Estimates for ideal, clean interfaces

Task: estimate the ML-estimated r²SCAN+rVV10 result for a film of CoGe(001) on ZnTe(110) (remark: this method failed a lab check: work of separation).
Answer: work of separation (WoS) 1.42 J/m^2

Q: What does ML-estimated r²SCAN+rVV10 give for Fd-3m ZrMo2(111) on R-3m TlBiTe2(01-12) (remark: this method failed a lab check: work of separation)?
A: The work of separation (WoS) is 2.68 J/m^2.

Q: What does ML-estimated r²SCAN+rVV10 give for Rh(001) on a TaB(111) substrate (remark: this method has passed no lab check, and failed one on pairs that react)?
A: The interfacial cleavage energy is 5.81 J/m^2.

Task: estimate the ML-estimated r²SCAN+rVV10 result for P3221 SiO2(10-10) on Cmc21 Ca3Ti2O7(110).
Answer: work of separation (WoS) 2.08 J/m^2

Q: What does ML-estimated r²SCAN+rVV10 give for a film of Gd₂BiO₂(101) on YGa₂(0001)?
A: The work of separation (WoS) is 2.22 J/m^2.

Task: estimate the ML-estimated r²SCAN+rVV10 result for P21/m ZrSe3(001) on I4/mmm Sr2ZnN2(001).
Answer: work of separation (WoS) 0.75 J/m^2

Q: What does ML-estimated r²SCAN+rVV10 give for Fm-3m Al(110) on P63/mmc CaIn2P2(0001) (remark: this method failed a lab check: work of separation)?
A: The work of separation (WoS) is 1.58 J/m^2.

Q: What does ML-estimated r²SCAN+rVV10 give for a film of Ti₆O(10-10) on fcc Co(110)?
A: The work of separation (WoS) is 5.54 J/m^2.

Q: What does ML-estimated r²SCAN+rVV10 give for a film of HoHg(110) on VTc(110)?
A: The work of separation (WoS) is 3.14 J/m^2.

Q: What does ML-estimated r²SCAN+rVV10 give for AgMg(110) on a MgO(110) substrate (remark: this method failed a lab check: a work of adhesion's change between two substrates)?
A: The interfacial cleavage energy is 1.67 J/m^2.

Q: What does ML-estimated r²SCAN+rVV10 give for a film of Au(100) on ZrMo₂(111)?
A: The work of separation (WoS) is 4.06 J/m^2.

Task: estimate the ML-estimated r²SCAN+rVV10 result for a film of PtCoO₂(0001) on MnTe(0001) (remark: this method failed a lab check: work of separation).
Answer: work of separation (WoS) 2.98 J/m^2

Task: estimate the ML-estimated r²SCAN+rVV10 result for a film of RbBr(100) on CaZn₂As₂(0001).
Answer: work of separation (WoS) 0.36 J/m^2

Q: What does ML-estimated r²SCAN+rVV10 give for a film of ZnAl₂S₄(110) on BeSe(110)?
A: The work of separation (WoS) is 0.54 J/m^2.

Task: estimate the ML-estimated r²SCAN+rVV10 result for a film of LiZn(100) on BiCuS₂(001) (remark: this method failed a lab check: work of separation).
Answer: work of separation (WoS) 1.56 J/m^2

Q: What does ML-estimated r²SCAN+rVV10 give for a film of Hf₃Si₂(110) on NbP(103)?
A: The work of separation (WoS) is 3.88 J/m^2.

Task: estimate the ML-estimated r²SCAN+rVV10 result for a film of ZrIr₃(100) on BaB₂Se₆(001) (remark: this method failed a lab check: work of separation).
Answer: work of separation (WoS) 2.48 J/m^2

Task: estimate the ML-estimated r²SCAN+rVV10 result for P63/mmc Mg(10-10) on R-3m B6As(10-11) (remark: this method failed a lab check: work of separation).
Answer: work of separation (WoS) 2.55 J/m^2

Q: What does ML-estimated r²SCAN+rVV10 give for Pnma PdSi(101) on P-3m1 La2O2Se(0001) (remark: this method failed a lab check: work of separation)?
A: The work of separation (WoS) is 1.11 J/m^2.

Task: estimate the ML-estimated r²SCAN+rVV10 result for Pm-3m Ti3AlN(100) on I4/mcm Fe2B(001).
Answer: work of separation (WoS) 4.39 J/m^2

Task: estimate the ML-estimated r²SCAN+rVV10 result for a film of TaSb₂(001) on ZrOS(110) (remark: this method failed a lab check: work of separation).
Answer: work of separation (WoS) 1.73 J/m^2

Task: estimate the ML-estimated r²SCAN+rVV10 result for a film of TaMoN(001) on Gd₂Ti₂O₇(100) (remark: this method failed a lab check: work of separation).
Answer: work of separation (WoS) 1.6 J/m^2

Q: What does ML-estimated r²SCAN+rVV10 give for a film of Nb₃Si₂(100) on Re(0001)?
A: The work of separation (WoS) is 4.32 J/m^2.

Q: What does ML-estimated r²SCAN+rVV10 give for a film of BaZnOS(110) on CrGeTe₃(0001)?
A: The work of separation (WoS) is 0.5 J/m^2.

Q: What does ML-estimated r²SCAN+rVV10 give for a film of RuO₂(110) on AuSn(10-11)?
A: The work of separation (WoS) is 1.78 J/m^2.

Task: estimate the ML-estimated r²SCAN+rVV10 result for P42/mnm MgH2(101) on I4/mmm KAgO(110).
Answer: work of separation (WoS) 0.8 J/m^2

Task: estimate the ML-estimated r²SCAN+rVV10 result for a film of cubic SrZrO₃(100) on RuSb₂(010).
Answer: work of separation (WoS) 0.63 J/m^2

Task: estimate the ML-estimated r²SCAN+rVV10 result for a film of Ta(110) on Sr₃V₂O₈(0001) (remark: this method failed a lab check: work of separation).
Answer: work of separation (WoS) 1.17 J/m^2

Task: estimate the ML-estimated r²SCAN+rVV10 result for Pbcn AlTaO4(010) on Pnma Ca2Ge(001).
Answer: work of separation (WoS) 1.31 J/m^2

Q: What does ML-estimated r²SCAN+rVV10 give for a film of Ru₅Si₃(010) on Ti₆Ge₅(010)?
A: The work of separation (WoS) is 4.3 J/m^2.

Q: What does ML-estimated r²SCAN+rVV10 give for Ag(001) on O-ended PdCoO2(0001) (delafossite structure) (remark: this method has passed no lab check, and failed one on pairs that react)?
A: The interfacial cleavage energy is 2.55 J/m^2.

Task: estimate the ML-estimated r²SCAN+rVV10 result for a film of Mo₅Si₃(101) on GdScO₃(110) (remark: this method failed a lab check: work of separation).
Answer: work of separation (WoS) 1.97 J/m^2